| Crystal | Space group | System | Functional | Result |
|---|---|---|---|---|
| BaPdSnPb | Cmcm | - | ML-r²SCAN+rVV10 | absorption of a small sphere in water (400 to 700 nm) 22.1 μm²/μm³ |
| CaHf(PO4)2 | C2/m | - | ML-r²SCAN + SOC | valence spin splitting 0.00 meV |
| Al2Ga2P4Au2S15 | C2 | - | ML-HSE06 hybrid DFT | electronic polarisability 74 Å³ per formula unit |
| C$_{12}$H$_{12}$CoO$_{6}$ | P2$_{1}$/c | - | ML-r2SCAN meta-GGA | vibrational free energy (600 K) 141 meV/atom |
| CuTe3 | R-3m | - | ML-r²SCAN+rVV10 | width of hyperbolic range 0.000 eV |
| Cd2SnSiAs4 | I-4 | at 300 K | ML-r²SCAN+rVV10 | tunnelling percent of conductivity 1.2 |
| ScTi$_{4}$Rh$_{5}$ | P4/mmm | - | ML-r2SCAN meta-GGA | transverse sound speed 2.24 km/s |
| Ba$_{2}$Ra$_{2}$SrF$_{10}$ | I4/m | - | ML-r2SCAN meta-GGA | r2SCAN gap without the coupling 7.19 eV |